Surrogate-model predictions (not calculations).

With ML-r2SCAN+rVV10, we obtain for C₁₂H₂₆Cl₄Bi₂O₂Pt (#2) a hole effective mass of 13.3 m0.

Calculations on Pr₃Si₂O₈Cl (#15) with ML-r2SCAN yield a hole effective mass of 4.6 m0.

With ML-r2SCAN+U, we obtain for Tl₂Ni(SO₄)₂·6H₂O (#14) a hole effective mass of 7.4 m0.

With ML-r2SCAN+rVV10, we obtain for C₃H₉F₄SeAs (#15) a hole effective mass of 3.5 m0.

Calculations on NH₄B₁₁O₁₆(OH)₂ (#15) with ML-r2SCAN+rVV10 yield a hole effective mass of 11.8 m0.

With ML-r2SCAN+rVV10, we obtain for Hf₂TeO₆ (#15) a hole effective mass of 1.80 m0.

Calculations on Sr₃Gd₂Mg₃Sc₂Al₂O₁₅ (#1) with ML-r2SCAN yield a hole effective mass of 2.99 m0.

With ML-r2SCAN, we obtain for HoCuW₂O₈ (#13) a hole effective mass of 3.17 m0.

With ML-r2SCAN+U, we obtain for Li2YMnO6 (Pnn2) a hole effective mass of 5.5 m0.

With ML-r2SCAN, we obtain for K₂LaAtO₆ (#225) a hole effective mass of 2.72 m0.

Calculations on RaLaIS3 (Cmcm) with ML-r2SCAN+rVV10 yield a hole effective mass of 1.43 m0.

With ML-r2SCAN, we obtain for BaSrTePtS₆ (#2) a hole effective mass of 1.55 m0.